# Machine-learning estimates for possibly hypothetical materials (not simulated directly)

SbO2 (Pmc21) by ML-r2SCAN => energy separation ΔE to the next valence band 0.01 eV
NiCu2O4 (#43) by ML-r2SCAN => energy separation ΔE to the next valence band 0.01 eV
C12Li14Ta2O7Mn (#2) by ML-r2SCAN+rVV10 => energy separation ΔE to the next valence band 0.22 eV
SrNaKBr4 (#74) by ML-r2SCAN+rVV10 => energy separation ΔE to the next valence band 0.00 eV
C2H9AuFeN3O3S (#2) by ML-r2SCAN+rVV10 => energy separation ΔE to the next valence band 0.19 eV
C17H14N2O4 (#2) by ML-r2SCAN+rVV10 => energy separation ΔE to the next valence band 0.07 eV
Tb2As4O9 (#2) by ML-r2SCAN => energy separation ΔE to the next valence band 0.10 eV
GdAu2(SO4)4 (C2/m) by ML-r2SCAN => energy separation ΔE to the next valence band 1.14 eV
Y2SrK7B15O30 (#155) by ML-r2SCAN => energy separation ΔE to the next valence band 0.01 eV
Pb3HgFeCa3Se8 (#2) by ML-r2SCAN+rVV10 => energy separation ΔE to the next valence band 0.25 eV
Ac8H21NO3Ti (#2) by ML-r2SCAN+rVV10 => energy separation ΔE to the next valence band 0.09 eV
Sr2ZrTi(BO3)4 (R-3) by ML-r2SCAN => energy separation ΔE to the next valence band 0.03 eV
ThOTe (#129) by ML-r2SCAN => energy separation ΔE to the next valence band 0.00 eV
Mg5Ge3F22 (#18) by ML-r2SCAN => energy separation ΔE to the next valence band 0.00 eV
MgYLiN2 (#38) by ML-r2SCAN => energy separation ΔE to the next valence band 0.14 eV
Ca2SnCl8 (C2/m) by ML-r2SCAN+rVV10 => energy separation ΔE to the next valence band 0.05 eV
RbCs3Cl4 (#65) by ML-r2SCAN+rVV10 => energy separation ΔE to the next valence band 0.00 eV
HgLaFrS3 (#63) by ML-r2SCAN+rVV10 => energy separation ΔE to the next valence band 0.00 eV
Bi2CaLi4 (#166) by ML-r2SCAN => energy separation ΔE to the next valence band 0.00 eV
AuAg2PSe4 (#42) by ML-r2SCAN => energy separation ΔE to the next valence band 0.30 eV
NaKCl2 (#63) by ML-r2SCAN+rVV10 => energy separation ΔE to the next valence band 0.00 eV
AgLa2LiO2S2 (#115) by ML-r2SCAN => energy separation ΔE to the next valence band 0.00 eV
RhZnRbF6 (#74) by ML-r2SCAN => energy separation ΔE to the next valence band 0.05 eV
SnThLi2Se4 (#10) by ML-r2SCAN+rVV10 => energy separation ΔE to the next valence band 1.17 eV
RhInS3 (#62) by ML-r2SCAN+rVV10 => energy separation ΔE to the next valence band 0.00 eV
Sn14H12N2O2 (#14) by ML-r2SCAN+rVV10 => energy separation ΔE to the next valence band 0.02 eV
Ba2As4SiS10 (#135) by ML-r2SCAN+rVV10 => energy separation ΔE to the next valence band 0.00 eV
BaBi2O4 (Pc) by ML-r2SCAN+rVV10 => energy separation ΔE to the next valence band 0.06 eV
BiLiS2 (#58) by ML-r2SCAN => energy separation ΔE to the next valence band 0.03 eV
Pb4Gd2O7 (P-1) by ML-r2SCAN+rVV10 => energy separation ΔE to the next valence band 0.10 eV
CdSeAsP (#12) by ML-r2SCAN => energy separation ΔE to the next valence band 0.50 eV
U2InK3O9 (#164) by ML-r2SCAN => energy separation ΔE to the next valence band 0.00 eV